ML-r2SCAN+rVV10 gives a Cs3S2(010) slab [C2/c] an E_surf of 0.3 J/m².

ML-r²SCAN predicts that a PtV2Be9(100) slab [P-4m2] has an E_surf of 2.7 J/m².

ML-r²SCAN gives the (110) surface of ScMg3 [Fm-3m] an E_surf of 1.0 J/m².

ML-r2SCAN+rVV10 gives a KSmZnTe3(130) slab [Cmcm] an E_surf of 0.4 J/m².

ML-r²SCAN gives the (001) surface of Au5Fe [C2/m] an E_surf of 1.0 J/m².

ML-r²SCAN gives the (010) surface of Li2ZnGeSe4 [Pc] an E_surf of 0.3 J/m².

ML-r²SCAN predicts that the (410) surface of SrLa2BeO5 [Pnma] has an E_surf of 1.0 J/m².

ML-r2SCAN+rVV10 gives a Mo3Rh(110) slab [Pm-3n] an E_surf of 3.3 J/m².

ML-r²SCAN predicts that a Ta4PdZn2(0001) slab [P6222] has an E_surf of 2.4 J/m².

ML-r2SCAN+rVV10 predicts that an erbium dichloride(10-13) slab [P-3m1] has an E_surf of 0.3 J/m².

ML-r²SCAN gives the (001) surface of BaIn2SnBi2 [Pmc21] an E_surf of 0.3 J/m².

ML-r²SCAN gives a HfMg8Sn7Sb16(100) slab [I-4] an E_surf of 0.5 J/m².